Estimated by a model fitted to DFT

* wurtzite AlN, Hf substituting for Al immediately neighbouring one Fe atom in place of a host Al atom: surrogate HSE06 association energy for Fe_Al(-1) + Hf_Al(0) → Fe_Al–Hf_Al(-1) 0.7 eV
* zinc-blende GaAs, Mg substituting for Ga with substitutional Ca on the Ga site as its nearest neighbour: ML-estimated HSE06 reaction energy gain for Ca_Ga(-1) + Mg_Ga(-1) + 2 h⁺ → Ca_Ga–Mg_Ga(0) 0.06 eV
* HfZrO4 in Pc, C_O-Ge_Hf complex, an ordered alloy: surrogate HSE06 binding energy of the neutral pair 1.75 eV
* α-Al2O3, nearest-neighbour configuration of substitutional B on the Al site and the Li_i defect: ML-HSE06 energy gain upon B_Al(0) + Li_i(+1) → B_Al–Li_i(+1) 0.58 eV